Machine-learning estimates, not calculations

At the ML-predicted HSE level, a vacancy of Sr next to interstitial vanadium (V, which isn't a vacancy) in tetragonal SrTiO3 (space group I4/mcm) (remark: shallow levels aren't counted) shows a (0/1-) level relative to the valence band maximum of 2.97 eV. At the ML-predicted r²SCAN level, interstitial Re (Re_i) diffusion in O2 Zr1 (space group P42/nmc, no. 137) (tetragonal, q=+1) shows a migration barrier of 2.32 eV.